ML estimates for known or invented materials (not calculations).

formula	space group	system	functional	remark	result
Cs3Nb7Zr3S15	Cm	(31-3) surface	ML-DFT-r2SCAN	-	surface energy per unit area 0.6 J m-2
CsTe6IrOsW2	R-3m, rhombohedral	-	ML-DFT-r2SCAN	-	electronic dielectric constant 12
SiSb2	Pa-3, cubic	-	ML-DFT-r2SCAN	-	E_form 0.2 eV atom⁻¹
InNbMoO7	P21/m, monoclinic	-	ML-r2SCAN+rVV10	-	electron effective mass m* 1.7 m₀
FrNa2BS3	Pmmn, orthorhombic	-	ML-r2SCAN+rVV10	-	bulk modulus 25 GPa
La3Ce2PuN6	C2/m, monoclinic	-	ML-DFT-r2SCAN	-	Drude plasma frequency 1.8 eV
a-S10Sb43Se47	-	-	ML-r2SCAN with HSE06's shift	a learned potential made the glass; this method failed a lab check	estimated optical band gap (Tauc) 1.3 eV
CdS/InAs0.8125P0.1875 heterojunction, pseudomorphic on GaAs(110)	-	-	ML-HSE06 with spin–orbit coupling	this method failed a lab check	conduction band offset E_c(InAs0.8125P0.1875) − E_c(CdS) 0.0 eV
Ba₂O₅Y₂	#12	manganese substitutional on yttrium	ML-r2SCAN with HSE06 band edges	further charges may be stable	transition level ε(0/−) measured from the VBM 2.5 eV
Cr(110)/ZrNCl monolayer	-	-	ML-r2SCAN+rVV10 with HSE06 band edges	this method failed a lab check	barrier height Φ_Bn -0.1 eV
Sc6InSeS5	I4/m, tetragonal	-	ML-DFT-r2SCAN	-	electron-phonon resistivity at 300 K 47 μΩ cm
(1 1 -2)-oriented PrZn8P2 surface	C2/m, monoclinic	-	ML-DFT-r2SCAN	-	work function φ 4.0 eV
TiAl(101) in contact with GeO2(101) (rutile structure)	-	-	ML-r2SCAN+rVV10 with HSE06 band edges	-	barrier height Φ_Bn 0.3 eV
GdTc22O34	P-1, triclinic	neutral oxygen vacancy defect (Vac_{O}), O-rich growth conditions	ML-DFT-r2SCAN	-	ΔE_f 4.0 eV
(3 1 1)-oriented K2AgBiF6 surface	Fm-3m, cubic	-	ML-r2SCAN+rVV10	-	valence band maximum below the vacuum level 5.1 eV
Hf3Cr on an amorphous SiO2 substrate	-	-	ML-DFT-r2SCAN	a learned potential made the glass	W_sep (unrelaxed) 3.2 J m-2
Pt(111) [Fm-3m]/InGaSb2(100) [P-4m2] [zincblende (110)] contact	-	-	ML-r2SCAN+rVV10 with HSE06 band edges	this method failed a lab check	barrier height Φ_Bn -0.1 eV
Zn3BeTe4	P-43m, cubic	substitutional aluminum on the zinc site (Al_{Zn}), at the defect's most favorable μ limit	ML-r2SCAN+rVV10 with HSE06 band edges	further charges may be stable	defect formation enthalpy with the Fermi energy at midgap 0.6 eV
SnTe	Pnma, orthorhombic	substitutional nitrogen on the tellurium site (N_{Te}), at the defect's most favorable μ limit	ML-r2SCAN+rVV10 with HSE06 band edges	further charges may be stable	defect formation enthalpy with the Fermi energy at midgap 2.3 eV
Li8Ta2O9	P-1, triclinic	substitutional cerium on the lithium site (Ce_{Li})	ML-r2SCAN with HSE06 band edges	further charges may be stable	transition level ε(+/0) measured from the VBM 4.7 eV
Pb4MgS5	R-3m, rhombohedral	-	ML-r2SCAN+rVV10	-	rigidity modulus 33 GPa
(2 0 1)-oriented Hf3ThN4 surface	Cmmm, orthorhombic	-	ML-DFT-r2SCAN	-	work function φ 1.9 eV
(1 1 0)-oriented Mg4Cu4SnPd2 surface	Fmm2, orthorhombic	-	ML-DFT-r2SCAN	-	surface energy per unit area 1.1 J m-2
La3MgZn4	P4/mmm, tetragonal	-	ML-DFT-r2SCAN	-	bulk modulus 50 GPa